Calculated results with some random noise added

According to approximate HSE, As on N's site next to Ca on Ga's site in wurtzite GaN (space group P63mc) (remark: As_N–Ca_Ga can rearrange into a lower defect) has a transition level above valence band (0/-1) of 1.49 eV.